Values estimated by a neural network for possibly hypothetical materials

K₂Ti₃O₈(130) surface (Cmcm) was studied in ML-r²SCAN, where its ionization potential equals 5.11 eV. The dilute limit of Ag doping in beta-tungsten was studied in ML-r²SCAN, where its solution enthalpy referenced to the pure solute element equals 2.36 eV. La on Ba's site in Ba3(BO3)P (P63/mmc) (in the growth that favours it most) was studied in ML-r2SCAN with HSE06 band edges (remark: further charges may be stable), where its formation energy (EF = Eg/2) equals -0.12 eV. Within ML-r²SCAN, Mg₃EuSiN₄ (I-4m2) is found to have an ε_elec from r2SCAN of 5.64. Within ML-r²SCAN, a crystalline Zn gate electrode on amorphous Al₂O₃ (remark: a learned potential made the glass) is found to have an unrelaxed W_sep of 0.62 J/m². Within ML-HSE, Hf on the Cr site (HfCr) in HfCrLiSe₄ (P2/m) (remark: further charges may be stable) is found to have a (0/-) charge transition level above the VBM of 1.33 eV. glassy (Ta₂O₅)₀.₈₅₇(Al₂O₃)₀.₀₄₈(PbO)₀.₀₉₅ was studied in ML-r²SCAN (remark: a learned potential made the glass), where its static dielectric constant ε0 equals 18.2. Mg₂SrP₂ (P-3m1) was studied in ML-HSE, where its formation enthalpy equals -1.10 eV/atom.